## In0.125Ga0.875As0.6875P0.3125/In0.625Ga0.375P on GaAs(110)
ML-HSE06 + SOC results
remark: this method failed a lab check
barrier height for electrons going from In0.125Ga0.875As0.6875P0.3125 to In0.625Ga0.375P: 0.04 eV

## orthorhombic perovskite-structured LaInO3(100)/Cd(0001) interface
ML-r2SCAN+rVV10 with HSE06 band edges results
n-type barrier height: 1.29 eV

## monoclinic Ba2GeS4 [P21/m]
ML-r2SCAN+rVV10 results
formation energy: -1.72 eV/atom

## triclinic H17NO3SSe12 [P-1]
ML-HSE06 hybrid DFT results
predicted VBM–CBM gap: 2.19 eV

## Fm-3m Au(100) on Pnnm FeSe2(010), fit 2
ML-r2SCAN+rVV10 results
remark: this method failed a lab check
work of separation W_sep: 1.33 J m-2

## La(001) on Ni2Si(210) (Co2Si structure)
ML-r2SCAN+rVV10 results
remark: this method failed a lab check
work of separation W_sep: 3.04 J m-2

## La2YbMoO6 [P21/c]
ML-PBEsol+U results
electronic dielectric constant: 5.76

## orthorhombic AsMnRh [Pnma], (210) slab
ML-r2SCAN meta-GGA results
work function Φ: 4.52 eV

## triclinic BaCFO3Rb [P-1], T/K = 300
ML-r2SCAN meta-GGA results
phonon thermal conductivity of the isotopically pure crystal: 0.86 W m-1 K-1

## RuAl(110) on NaTaO3(010) (orthorhombic perovskite structure)
ML-r2SCAN+rVV10 with HSE06 band edges results
n-type barrier height: 0.36 eV

## orthorhombic NiO6Pt2Rh [Cmmm]
ML-HSE06 hybrid DFT results
predicted VBM–CBM gap: 0.30 eV

## largely disordered La3Ir/a-HfO2 stack, interfacial oxygen 2 nm⁻²
ML-r2SCAN meta-GGA results
remark: a learned potential made the glass
unrelaxed W_sep: 3.66 J m-2

## trigonal boria-structured B2O3(01−11)/Cu3Au(111) interface
ML-r2SCAN+rVV10 with HSE06 band edges results
n-type barrier height: 3.39 eV

## RuSe2 [Pa-3], (100) surface
ML-r2SCAN meta-GGA results
E_vac − E_VBM: 5.14 eV

## monoclinic AsCa3CdK4P4 [Cm]
ML-GGA-PBEsol results
bulk modulus K: 30.3 GPa

## monoclinic B10C3ScTi2U3 [Cm]
ML-r2SCAN meta-GGA results
bulk modulus K: 208 GPa

## Si(110) with a WNi4 overlayer, with segregated Se
ML-r2SCAN with HSE06 band edges results
remark: this method failed a lab check
n-type barrier height: 0.41 eV

## orthorhombic Mg3Sc2Sn [Fddd], (010) slab
ML-r2SCAN+rVV10 results
work function Φ: 3.71 eV

## C18H21O6P [P1], (11-1) surface
ML-r2SCAN meta-GGA results
E_vac − E_VBM: 5.76 eV

## monoclinic molybdenyl nitrate [P21/c], (100) slab, from the bulk band edges
ML-r2SCAN+rVV10 results
E_vac − E_VBM: 8.82 eV

## Mg15Zn16Ni5O36 [C2/m], at 300 K
ML-r2SCAN meta-GGA results
phonon thermal conductivity of the isotopically pure crystal: 11.9 W m-1 K-1

## tetragonal Ga2Ta8V [I-42m]
ML-HSE06 hybrid DFT results
predicted VBM–CBM gap: 0.00 eV

## crystalline Ta3AlN4 on amorphous ZrO2
ML-r2SCAN meta-GGA results
remark: a learned potential made the glass
unrelaxed W_sep: 2.29 J m-2

## HfP3O9 [Cc]
ML-r2SCAN+U and HSE06 results
static dielectric constant κ: 6.47